Estimated by a model fitted to DFT

Q: What does ML-predicted r²SCAN+rVV10 give for CaSb$_2$O$_6$ (10$\bar{1}$2) (P$\bar{3}$1m) on Ca$_4$Sb$_2$O (001) (I4/mmm)?
A: The separation work is 1.37 J/m².

Task: estimate the ML-predicted r²SCAN+rVV10 result for BiVO$_4$ (010) (C2/c) on CdP$_2$ (010) (Pna2$_1$).
Answer: separation work 0.7 J/m²

Task: estimate the ML-predicted r²SCAN+rVV10 result for ZrNi$_3$ (10$\bar{1}$0) (P6$_3$/mmc) on Ba$_2$ZnN$_2$ (001) (I4/mmm) (remark: this method failed a lab check: work of separation).
Answer: separation work 2.43 J/m²

Task: estimate the ML-predicted r²SCAN+rVV10 result for I-42d MgGeP2(110) on Fm-3m K2O(110).
Answer: separation work 0.94 J/m²

Task: estimate the ML-predicted r²SCAN+rVV10 result for Na$_2$HgO$_2$ (001) (I4/mmm) on La$_2$Sn$_2$O$_7$ (100) (Fd$\bar{3}$m).
Answer: separation work 0.92 J/m²

Q: What does ML-predicted r²SCAN+rVV10 give for Nb$_5$Se$_4$ (110) (I4/m) on CdS (10$\bar{1}$0) (P6$_3$mc) (remark: this method failed a lab check: work of separation)?
A: The separation work is 0.95 J/m².

Q: What does ML-predicted r²SCAN+rVV10 give for TaB$_2$ (0001) (P6/mmm) on Pd$_3$B (001) (Pnma)?
A: The separation work is 4.38 J/m².

Q: What does ML-predicted r²SCAN+rVV10 give for P6/mmm LaCu2(0001) on Fd-3m PrPt2(111)?
A: The separation work is 2.81 J/m².

Q: What does ML-predicted r²SCAN+rVV10 give for V$_3$Sn (110) (Pm$\bar{3}$n) on Cu$_3$Al (100) (Pmmn)?
A: The separation work is 3.97 J/m².

Q: What does ML-predicted r²SCAN+rVV10 give for Hf$_5$Te$_4$ (100) (I4/m) on FeNi$_3$ (110) (Pm$\bar{3}$m)?
A: The separation work is 2.61 J/m².

Q: What does ML-predicted r²SCAN+rVV10 give for Mo$_2$GaC (0001) (P6$_3$/mmc) on SnF$_3$ (100) (Fm$\bar{3}$m) (remark: this method failed a lab check: work of separation)?
A: The separation work is 0.59 J/m².

Q: What does ML-predicted r²SCAN+rVV10 give for Ni$_3$Ge (111) (Pm$\bar{3}$m) on AuSn (0001) (P6$_3$/mmc)?
A: The separation work is 2.48 J/m².

Task: estimate the ML-predicted r²SCAN+rVV10 result for MgBe$_2$N$_2$ (10$\bar{1}$1) (P$\bar{3}$m1) on Te$_3$SeO$_8$ (001) (P$\bar{1}$).
Answer: separation work 0.74 J/m²

Task: estimate the ML-predicted r²SCAN+rVV10 result for P42/mmc PtS(101) on P-3m1 Nd2O2Se(0001).
Answer: separation work 0.97 J/m²

Task: estimate the ML-predicted r²SCAN+rVV10 result for ScS (100) (Fm$\bar{3}$m) on HfN (100) (Fm$\bar{3}$m).
Answer: separation work 0.94 J/m²

Q: What does ML-predicted r²SCAN+rVV10 give for ScB$_2$ (10$\bar{1}$1) (P6/mmm) on LaCuO$_3$ (11$\bar{2}$0) (R$\bar{3}$c)?
A: The separation work is 5.11 J/m².

Task: estimate the ML-predicted r²SCAN+rVV10 result for HoRh (100) (Pm$\bar{3}$m) on Ti$_5$Si$_4$ (101) (P4$_1$2$_1$2).
Answer: separation work 4.23 J/m²

Q: What does ML-predicted r²SCAN+rVV10 give for Nb$_2$GaC (0001) (P6$_3$/mmc) on SrF$_2$ (110) (Fm$\bar{3}$m) (remark: this method failed a lab check: work of separation)?
A: The separation work is 0.55 J/m².

Q: What does ML-predicted r²SCAN+rVV10 give for Ru (0001) deposited on Ca-terminated CaSnO$_3$ (010) (remark: this method failed a lab check: a work of adhesion's change between two substrates)?
A: The ideal work of separation (W$_{sep}$) is 1.16 J/m².

Q: What does ML-predicted r²SCAN+rVV10 give for PdTe (10$\bar{1}$0) (P6$_3$/mmc) on Pt$_2$Te$_3$ (0001) (R$\bar{3}$m)?
A: The separation work is 0.37 J/m².

Task: estimate the ML-predicted r²SCAN+rVV10 result for Fm-3m SrS(100) on I-4 ZnGa2Te4(100).
Answer: separation work 0.31 J/m²

Q: What does ML-predicted r²SCAN+rVV10 give for TiB$_2$ (0001) (P6/mmm) on Ge (111) (Fd$\bar{3}$m) (remark: this method failed a lab check: work of separation)?
A: The separation work is 3.49 J/m².

Task: estimate the ML-predicted r²SCAN+rVV10 result for MgAl$_2$C$_2$ (0001) (P$\bar{3}$m1) on PdF$_4$ (110) (Fdd2).
Answer: separation work 3.75 J/m²

Q: What does ML-predicted r²SCAN+rVV10 give for Pm-3m RbGeI3(110) on R-3m RbErO2(0001)?
A: The separation work is 0.26 J/m².